Estimates, from a fitted model

ML-estimated volume per atom [Å³]:
Bi₄Cs₇Te₈ is 45.7
ScNaP₂O₅ is 13.81
Ag₂NbCsB₄ (Ama2) is 17.00
InZnSbS (R3m) is 26.9
FeMg₂KSO₃ is 16.46
K₃Ge₂P₃O₁₃ is 13.00
C₁₂Li₈Cu₃N₁₄O₆ is 13.33
Ga₅CeIO₁₁ is 12.91
BH₂C₂NClBr₃ is 19.32
NbH₄C₄O₆F is 10.99
TlCsCl₄ is 33.4
Al₄As₆S₁₈ is 24.2
Pt₃LuSi₇ is 15.96
Nb₀.₁₂Ti₀.₈₈Se₂ is 21.7
Na0.47Bi0.47Ba0.06Ti0.97P0.03O3 is 12.02
NaZnN is 12.94
AsDyNb is 20.5
Ni6Mo10Au4C3 is 13.19
BaFe₂O₇Tb₂ is 13.06
Sr2Mn2Bi2SF2 is 22.2
C₃Se₄ is 21.9
Ti₂Pr₆Se₇O₆ is 20.4
CSeO is 23.3
CdLiKAs₂O₇ is 13.90
La2In9Y5 (P4/nmm) is 27.1
LuOAg₂ is 16.07
La₃NBr₃ (I4₁32) is 27.9
O₈Ca₁₁ is 18.70
Er₃Si₃S₁₀Cl is 22.3
Pt₃Se₂ is 18.16
Ge0.25Sn0.75SO4 is 14.31
K6Mn3Ga6Sn2S19 is 25.4